Surrogate-model predictions

compound & theory & remark & W$_{sep}$ [J/m²] \\
\hline
ScAs(100) on a TiB$_2$(10-12) substrate & ML-estimated r2SCAN+rVV10 & - & 2.13 \\
Mg(0001) on top of BaO-terminated BaTiO$_3$(001) (cubic perovskite structure) & ML-estimated r2SCAN+rVV10 & this method failed a lab check: a work of adhesion's change between two substrates & 0.43 \\